Estimates, from a fitted model

# ML-estimated volume per atom V₀ [Å³]; ML-estimated thermal conductivity [W/(cm K)]; ML-estimated point of fusion [kelvin]; ML-estimated Debye temperature [K]; ML-estimated highest phonon frequency [cm⁻¹]
Cu2C3O3Cl5I2 is 23 0.009 422 150 1600
CsLiBi2Mo4O16 is 14.7 0.012 1082 270 971
Nd5Ir4 is 24 0.064 1495 170 179
Y2SnGe2 is 23 0.11 1439 280 228
Na6InSb3 is 30 0.011 995 200 217
CoCd2 is 18.5 0.27 941 240 227
Ce6MnCd23 is 24 0.14 1051 170 161
Sr2CaGaO5 is 14.5 0.022 1964 420 718